Surrogate-model predictions

Task: estimate the ML-predicted r2SCAN+rVV10 result for CsCl-type LiTl(100) deposited on orthorhombic Ca2Si(001) (remark: this method failed a lab check: work of separation).
Answer: work of separation 1.11 J/m2

Q: What does ML-predicted r2SCAN+rVV10 give for β-Mo2N(100) deposited on hexagonal Ho(10-10)?
A: The work of separation is 3.36 J/m2.

Q: What does ML-predicted r2SCAN+rVV10 give for cubic Cs2GeF6(110) deposited on rhombohedral RbLuSe2(10-14)?
A: The work of separation is 0.3 J/m2.

Q: What does ML-predicted r2SCAN+rVV10 give for CsCl-type YbPd(110) deposited on α-Pt2Si(112)?
A: The work of separation is 2.93 J/m2.

Q: What does ML-predicted r2SCAN+rVV10 give for Pnma Sb2Se3(100) on P4/nmm BiOI(001)?
A: The work of separation is 0.2 J/m2.

Q: What does ML-predicted r2SCAN+rVV10 give for hexagonal Na3As(0001) deposited on trigonal SrGeTeO6(0001)?
A: The work of separation is 1.42 J/m2.

Q: What does ML-predicted r2SCAN+rVV10 give for Fdd2 Y3Ge5(011) on Cmcm LaRh(010)?
A: The work of separation is 2.19 J/m2.

Task: estimate the ML-predicted r2SCAN+rVV10 result for hexagonal Re(10-10) deposited on tetragonal BAsO4(100) (remark: this method failed a lab check: work of separation).
Answer: work of separation 2.28 J/m2

Q: What does ML-predicted r2SCAN+rVV10 give for trigonal AlPO4(0001) deposited on tetragonal Sr4As2O(101)?
A: The work of separation is 2 J/m2.

Task: estimate the ML-predicted r2SCAN+rVV10 result for cubic LaPb3(111) deposited on monoclinic V2O5(001) (remark: this method failed a lab check: work of separation).
Answer: work of separation 1.63 J/m2

Q: What does ML-predicted r2SCAN+rVV10 give for γ′-Cu3Al(100) deposited on hexagonal Tm(10-10)?
A: The work of separation is 2.92 J/m2.

Q: What does ML-predicted r2SCAN+rVV10 give for Fm-3m PtIn2(111) on P63/mmc Ti3Al(10-10)?
A: The work of separation is 2.6 J/m2.

Q: What does ML-predicted r2SCAN+rVV10 give for fcc Ni(111) deposited on cubic Ca(111)?
A: The work of separation is 2.72 J/m2.

Task: estimate the ML-predicted r2SCAN+rVV10 result for zinc-blende ZnTe(111)A deposited on rhombohedral ZnGeO3(0001).
Answer: work of separation 0.64 J/m2

Task: estimate the ML-predicted r2SCAN+rVV10 result for orthorhombic FeP2(010) deposited on palmierite-type Sr3V2O8(0001).
Answer: work of separation 0.41 J/m2

Task: estimate the ML-predicted r2SCAN+rVV10 result for B2 TiRe(100) deposited on hexagonal Tm(10-11).
Answer: work of separation 4.02 J/m2

Q: What does ML-predicted r2SCAN+rVV10 give for Ni(001) in contact with Ti-terminated Ti2AlN(0001) (remark: this method has passed no lab check, and failed one on pairs that react)?
A: The work of separation is 5.88 J/m2.

Task: estimate the ML-predicted r2SCAN+rVV10 result for Fm-3m MgS(100) on P4/nmm LaSF(001).
Answer: work of separation 0.35 J/m2

Task: estimate the ML-predicted r2SCAN+rVV10 result for cubic Pd16S7(110) deposited on cubic GaSb(110) (remark: this method failed a lab check: work of separation).
Answer: work of separation 1.98 J/m2

Q: What does ML-predicted r2SCAN+rVV10 give for hexagonal Mg(0001) deposited on cubic NiMnSb(111)?
A: The work of separation is 1.98 J/m2.

Q: What does ML-predicted r2SCAN+rVV10 give for cubic LaRh2(111) deposited on rhombohedral KPrTe2(0001) (remark: this method failed a lab check: work of separation)?
A: The work of separation is 0.74 J/m2.

Task: estimate the ML-predicted r2SCAN+rVV10 result for bcc W(110) deposited on wurtz-stannite Cu2CdSiSe4(010) (remark: this method failed a lab check: work of separation).
Answer: work of separation 1.93 J/m2

Task: estimate the ML-predicted r2SCAN+rVV10 result for P-3m1 Ti2O(0001) on Pm-3m TiTc(111).
Answer: work of separation 5.21 J/m2

Q: What does ML-predicted r2SCAN+rVV10 give for Ti(0001) in contact with LaGaO3(120) (remark: this method failed a lab check: a work of adhesion's change between two substrates)?
A: The work of separation is 3.28 J/m2.